# A fitted model's guesses for materials that may not exist (not calculations)

We ran ML-r2SCAN+rVV10 with HSE06 band edges on orthorhombic GeSe (100) grown on cubic Rb2PtCl6 (111) and found that its valence offset (film less substrate) is 2.24 eV.

When the (102) surface plane of BaNd$_2$Si$_2$ (I4/mmm, tetragonal) is calculated with ML-r2SCAN, the surface energy is 0.85 J/m².

When melt-quenched amorphous Se-Te-Sb (31 at.% Te and 30 at.% Sb, balance Se) is calculated with ML-r2SCAN+rVV10 (remark: a learned potential made the glass), the formation energy is -0.07 eV/atom.

We ran ML-HSE06 on La on Al's site in Sr2AlGeP (P21/m) (remark: further charges may be stable) and found that its transition level above valence band (0/-1) is 0.81 eV.